Approximate values: calculated results with some random noise added.

We consider Pnma PtSi(011) on I4/mmm Na2HgO2(001) (remark: this method failed a lab check: a barrier's change between two metals on one substrate), for which the approximate r2SCAN+rVV10 with HSE06 band edges electron barrier is 1.8 eV.
For a system consisting of Mg on Ga's site next to Si on Ga's site in zinc-blende GaP (F-43m), the approximate HSE06 hybrid DFT binding energy (positive if they attract) (between neutral defects) is about 2.43 eV.
When a nearest-neighbor H_i–Al_Hf pair in baddeleyite-type hafnium oxide is treated with approximate HSE06 hybrid DFT, the transition level above valence band (+1/0) is about 0.2 eV.
The approximate HSE06 hybrid DFT number for the binding energy (positive if they attract) (between neutral defects) of a nearest-neighbor Al_C–Al_C pair in cubic diamond (carbon) is about 2.65 eV.
For the transition level above valence band (0/-1) for N on O's site next to Si on Ge's site in alpha-quartz GeO2 (P3121), the approximate HSE06 hybrid DFT value is about 4.29 eV.
With the approximate r2SCAN meta-GGA functional, the lowest energy found relative to the nearest pair (charge 0, 4.56 Å apart) for Ag on Zn's site next to In on Zn's site in wurtzite ZnO (P63mc) works out to 0.1 eV.
The value we adopt for the approximate r2SCAN meta-GGA energy relative to the main interface site (in place of N, in the first atomic layer of Al0.25Ga0.75N) of the C-on-N substitutional defect at the interface of Al0.25Ga0.75N on (0001)-oriented GaN (2.85×10¹⁴ per cm²) is 0.09 eV.
For a nearest-neighbor H_i–Si_C pair in 4H-silicon carbide, we find the approximate HSE06 hybrid DFT metastable transition level above valence band (+1/0) to be about 2.2 eV.
Note that the approximate HSE06 hybrid DFT transition level below conduction band (+1/-1) for La on Zr's site next to a vacancy of O in ZrSiO4 (I41/amd) is about 2.83 eV.
System: 1L-PdSe2/1L-WSe2; functional: approximate r2SCAN+rVV10 with HSE06 band edges; electron barrier from the lower sheet into the upper: about -0.19 eV.
Applied to a nearest-neighbor H_i–Se_P pair in zinc-blende indium phosphide, approximate HSE06 hybrid DFT gives the binding energy (positive if they attract) (between neutral defects) as 1.2 eV.
For reference, the approximate r2SCAN+rVV10 with HSE06 band edges valence offset (film less substrate) for I4/mmm SrO2 (001) covered by Ia-3 In2O3 (100) is about -0.42 eV.
For the Pd–vacancy pair moving on the Cu sublattice in cubic copper (Fm-3m, fcc), the migration barrier (in all three dimensions) at the approximate r2SCAN meta-GGA level of theory is 1.1 eV.
